Within ML-r2SCAN, SiAsO3N in P1 (temperature: 300) is found to have an isotropic average of the lattice thermal conductivity tensor at 300 K without isotopic disorder (phonon Boltzmann equation, r2SCAN meta-GGA) of 16.4 W/m-K.
Within ML-r2SCAN, the (110) Ra<sub>2</sub>PbTeO<sub>6</sub> surface in Fm-3m, No. 225 is found to have a γ<sub>surf</sub> of 0.68 J/m^2.
Within ML-r2SCAN, the (40-1) surface of Pd5Sb2 in C2/m is found to have an electron work function of 4.68 eV.
Within ML-r²SCAN+U, TlCo<sub>8</sub>O<sub>4</sub>(PO<sub>4</sub>)<sub>3</sub>F<sub>4</sub> in P1, No. 1 is found to have a bulk modulus K of 106 GPa.
Within ML-r²SCAN+rVV10, BiScTe<sub>2</sub> in R-3m, No. 166 is found to have a modulus of rigidity of 15.3 GPa.
The point defect V<sub>Fe</sub><sup>0</sup> in Nb<sub>3</sub>Fe<sub>2</sub>N in P4<sub>1</sub>32, No. 213 (Fe-rich growth conditions) was studied in ML-r2SCAN, where its formation energy equals 2.04 eV.
SrW<sub>5</sub>Si<sub>3</sub> in P4/nmm, No. 129 was studied in ML-r2SCAN, where its formation energy from the elements equals -0.18 eV/atom.
monolayer SnSe<sub>2</sub>/VN(100) was studied in ML-r²SCAN+rVV10, where its work per unit area to rigidly separate the interface equals 0.88 J/m^2.
the AgNbO<sub>3</sub>/K<sub>x</sub>Na<sub>1−x</sub>NbO<sub>3</sub> (x = 0.5) interface, (001) orientation, at the in-plane lattice constant of NdScO<sub>3</sub> was studied in an ML model of a dielectric-dependent hybrid+SOC (remark: this method failed a lab check), where its CBM of K<sub>0.5</sub>Na<sub>0.5</sub>NbO<sub>3</sub> relative to AgNbO<sub>3</sub> equals 0.08 eV.
Vanadium at the titanium position in TiSnO<sub>3</sub> in P2<sub>1</sub>/m, No. 11 (under the most favorable growth conditions for the defect) was studied in ML-r²SCAN+rVV10 with HSE06 band edges (remark: further charges may be stable), where its formation energy for E<sub>F</sub> in the middle of the band gap equals 0.20 eV.
Within ML-r2SCAN, BaCu2Zn4Al in Immm is found to have a Drude plasma frequency of 5.00 eV.
Within ML-DD-RSH-CAM, the point defect H<sub>i</sub> in Zn<sub>2</sub>WO<sub>4</sub> in C2/c, No. 15 (remark: further charges may be stable) is found to have a (0/-1) defect level above the top of the valence band of 1.77 eV.